Machine-learning estimates for materials that may not exist (not first-principles results).

Q: What does ML-r²SCAN give for RuTa on an a-SiO₂ substrate (remark: a learned potential made the glass; this method failed a lab check)?
A: The EWF is 4.14 eV.

Task: estimate the ML-r²SCAN result for crystalline Ta₃Zr on an a-HfO₂ substrate (remark: a learned potential made the glass; this method failed a lab check).
Answer: EWF 3.68 eV

Q: What does ML-r²SCAN give for crystalline Hf₃VN₄ on an a-ZrO₂ substrate, interfacial oxygen 7 nm⁻² (remark: a learned potential made the glass; this method failed a lab check)?
A: The EWF is 4.23 eV.

Task: estimate the ML-r²SCAN result for Sr₃Ti on an a-ZrO₂ substrate, interfacial oxygen 4.5 nm⁻² (remark: a learned potential made the glass; this method failed a lab check).
Answer: EWF 3.49 eV

Q: What does ML-r²SCAN give for Al₃La on an a-Al₂O₃ substrate (remark: a learned potential made the glass; this method failed a lab check)?
A: The EWF is 3.48 eV.

Task: estimate the ML-r²SCAN result for Ba₃Ni on an a-SiO₂ substrate (remark: a learned potential made the glass; this method failed a lab check).
Answer: EWF 2.79 eV

Q: What does ML-r²SCAN give for largely disordered Au₃Pb on an a-HfSiO₄ substrate (remark: a learned potential made the glass; this method failed a lab check)?
A: The EWF is 4.60 eV.

Q: What does ML-r²SCAN give for Pd on amorphous Al2O3 (remark: a learned potential made the glass; this method failed a lab check)?
A: The EWF is 5.08 eV.